Surrogate-model predictions

| Formula | Functional | Work of separation [J/m²] |
|---|---|---|
| Pm-3m ScAl3(110) on Pm-3m YPd3(110) | surrogate r²SCAN+rVV10 | 4.4 |
| V3Ge(110) (Pm-3n) on WN(10-12) (P-6m2) | surrogate r²SCAN+rVV10 | 5.74 |